Values estimated by a neural network for possibly hypothetical materials:

With ML-r²SCAN with spin–orbit coupling, we obtain for monoclinic bromine monofluoride in P2_1/c a conduction-band spin-splitting coefficient α of 0.0000 eV Å.